Surrogate-model predictions

When C15 MgCu2 (100) covered by WC-type ZrTe (10-11) is calculated with ML-predicted r2SCAN+rVV10, the separation work is 2.16 J m-2.

When orthorhombic Na2PtO2 (011) covered by CsCl-type NdCd (100) is calculated with ML-predicted r2SCAN+rVV10 (remark: this method failed a lab check: work of separation), the separation work is 1.2 J m-2.

We ran ML-predicted r2SCAN+rVV10 on spinel MgIn2S4 (100) covered by cubic Ni3Ge (100) (remark: this method failed a lab check: work of separation) and found that its separation work is 2.6 J m-2.

We ran ML-predicted r2SCAN+rVV10 on γ-Sr2GeSe4 (010) covered by rock-salt InTe (110) (remark: this method failed a lab check: work of separation) and found that its separation work is 0.52 J m-2.

We ran ML-predicted r2SCAN+rVV10 on rhombohedral LaAlO3 (0001) covered by α-B6O (0001) and found that its separation work is 2.92 J m-2.

When tetragonal InGaP2 (112) [zincblende (110)] covered by tetragonal Cr5B3 (101) is calculated with ML-predicted r2SCAN+rVV10 (remark: this method failed a lab check: work of separation), the separation work is 2.84 J m-2.

We ran ML-predicted r2SCAN+rVV10 on the Be (0001)/HfO2 (−111) (baddeleyite type) interface (remark: this method failed a lab check: a work of adhesion's change between two substrates) and found that its ideal work of separation (W_sep) is 1.18 J m-2.

We ran ML-predicted r2SCAN+rVV10 on fcc Co (110) covered by β-W (111) and found that its separation work is 5.47 J m-2.